Throughout this document, values are a machine-learned model's estimates of what the named functional would produce, not calculations or measurements. Some random noise has been added.

Note on Cd substituting for B next to one Si atom in place of a host As atom in zinc-blende BAs: defect binding energy (pair and separate parts all uncharged, positive means bound) with ML-predicted HSE06 is 0.9 eV.
Modelling β-gallia-type Al2O3(100) coated with Sn(100), with F at a dose of 6.1e14 cm^-2 at the boundary (remark: this method failed a lab check: a work of adhesion's change between two substrates) with ML-predicted r2SCAN+rVV10, one finds that the relaxed work of separation is 0.1 J/m2.
ML-predicted HSE06 incremental interstitial binding energy for germanium containing Al at an interstitial site attached to a vacancy whose nearest neighbours include two C (remark: all defects neutral): 5.8 eV.
System: the IrGe/SiGe(110) heterointerface hosting Nb at an interstitial site (remark: an idealized interface); functional: ML-predicted r2SCAN; best-site segregation energy (interface minus semiconductor interior): -2.4 eV.
For a system consisting of the vanadium interstitial at the interface between Nb3Ge and SiGe(110) (remark: an idealized interface), the ML-predicted r2SCAN segregation energy (best interface site versus semiconductor bulk, negative values favour pile-up) is -1.95 eV.
The entry for the Ta(110)-on-polar orthorhombic hafnia-type HfO2(110) interface carrying 10.9 atoms of B per square nanometre (remark: this method failed a lab check: a work of adhesion's change between two substrates) records the ML-predicted r2SCAN+rVV10 relaxed separation work as 1.47 J/m2.
In the case of F at an interstitial site where alpha-FeSi2 meets Si(001) (remark: an idealized interface), the minimum segregation energy (interface minus semiconductor interior, at the most favourable site) from ML-predicted r2SCAN is -2.77 eV.
We report the ML-predicted r2SCAN segregation energy (energy change on moving the dopant from inside the semiconductor to its most stable interface site) for Zn at a site normally held by Si at the Y3Au2/Si(001) interface (remark: an idealized interface) as about -2.3 eV.
The table lists the ML-predicted r2SCAN segregation energy per dopant atom for one Mn atom in an interstitial position at the Si(110) face beneath a layer of WGe2 (MoSi2 type) (remark: an idealized interface) as -1.23 eV.
Property: interface segregation energy; system: As on the Si sublattice at the interface between Os and Si(110) (remark: an idealized interface); ML-predicted r2SCAN value: -0.37 eV.
